Estimates, from a fitted model

For each compound: ML-estimated band gap [eV]; ML-estimated characteristic Debye temperature [K]; ML-estimated modulus of rigidity [GPa]; ML-estimated static dielectric constant
Sr2CdCu2S2O2 | 2.32 286 39.1 18.9
Nd0.2Gd0.8ScO3 | 5.76 516 90 24.9
Ge0.1Te0.2Pb0.8Se0.9 | 0.46 155 16.8 116
MoS2Br12 | 1.87 122 5.7 6.9
GaSi | 0.79 387 46.8 24.0
Ba0.18La0.82FeO3 | 2.31 459 74 30.3
In0.27Ga0.73As | 1.07 306 39.6 13.5
TeP2SO4 | 3.66 255 14.1 7.9
CsCuO6 | 1.96 183 8.2 6.0
LiBr0.39I0.61 | 6.04 211 12.8 14.1
FeH6C4S6 | 2.55 255 7.8 5.2
Y2Lu3Mg9Sb2P9 | 0.98 344 41.2 18.9
Cs0.4Rb0.6VO3 | 2.95 243 13.0 10.6
Cs0.05K0.95AlTe2 | 2.61 165 11.4 9.3
BeFe2O4 | 2.02 658 82 16.4
Tm2HfCr2O8 | 2.99 493 102 17.9
CsGaO2 | 4.92 292 29.7 9.9
SiSrS3 | 4.02 290 19.3 9.5
Pr2MnCoO6 | 1.22 406 67 18.1
Rb2PtBr6 [Fm-3m, No. 225] | 1.81 124 7.1 6.5
ClRb2Se10 | 1.86 148 7.8 10.2
Ta2W2O9 | 1.17 445 102 26.3
MnCr2Se4 | 1.13 255 28.1 12.5
SrSbO2Cl | 3.60 255 23.2 11.3
Sn2SbS1.54Se0.46I3 | 1.55 146 10.3 34.6
RbSb2Se3I | 1.53 137 9.1 26.3
TmCu0.6Li0.4Te2 | 1.09 190 22.3 16.6
LiAlPtS3 | 2.00 288 24.1 10.2
Ce14N10S9 | 1.69 310 46.5 21.9
Eu0.1Sr0.9Se | 3.04 247 28.4 10.2
CeMnI | 1.47 163 16.2 12.0
AlP0.91Sb0.09 | 2.05 487 45.9 10.2